Learned estimates of DFT results.

Formula, Space group, Method, Result
GdPdPb, P-62m, ML-r2SCAN, plasma frequency 2.56 eV
tetragonal NiTa2Ti, P4mm, ML-r2SCAN, plasma frequency 4.54 eV
rhombohedral Au2Pd21GaAl7Ba10, R-3m, ML-r2SCAN, plasma frequency 2.55 eV
orthorhombic Ir3Ta4Ti, Pmmm, ML-r2SCAN, plasma frequency 5.09 eV
tetragonal AgPt2Ti3, P4/mmm, ML-r2SCAN, plasma frequency 4.38 eV
Be2FeMo2Ir3, Fm-3m, ML-r2SCAN, plasma frequency 3.35 eV
Y6CrAu5, Immm, ML-r2SCAN, plasma frequency 3.75 eV
tetragonal Rh3Mn4O14, P4_2/mnm, ML-r²SCAN+U, plasma frequency 1.12 eV
Mg3In7Sn2Bi3Pd6, Pbcm, ML-r2SCAN, plasma frequency 3.95 eV
Y5PTe4, P4/mmm, ML-r2SCAN, plasma frequency 3.89 eV
Rh2PtCu, I-4m2, ML-r2SCAN, plasma frequency 4.50 eV
monoclinic PtHf4Si5, P2_1/m, ML-r2SCAN, plasma frequency 2.68 eV
orthorhombic Au6Sc5Ca, Immm, ML-r2SCAN, plasma frequency 4.49 eV
tetragonal Al2CuV, P4mm, ML-r2SCAN, plasma frequency 3.23 eV
rhombohedral Ca6Sr12Ba, R-3, ML-r2SCAN, plasma frequency 1.65 eV
hexagonal Al4MgBa, P6/mmm, ML-r2SCAN, plasma frequency 5.25 eV
orthorhombic Sn5MgCa12, Immm, ML-r2SCAN, plasma frequency 1.25 eV
monoclinic B6Mo2Mn, C2/m, ML-r2SCAN, plasma frequency 3.23 eV
orthorhombic AlRhSc, Pnma, ML-r2SCAN, unscreened plasma frequency ω_p from the r²SCAN functional 3.69 eV
monoclinic Bi3PtSr3, C2/m, ML-r²SCAN+rVV10, plasma frequency 2.14 eV
orthorhombic Y2PbGe3, Pmc2_1, ML-r2SCAN, plasma frequency 2.99 eV
Cr3OsC2, P-6m2, ML-r2SCAN, plasma frequency 3.81 eV
cubic Mo4BS8, F-43m, ML-r2SCAN, plasma frequency 1.21 eV
orthorhombic Sn18Zn3Ca2Ba4, Amm2, ML-r2SCAN, plasma frequency 3.35 eV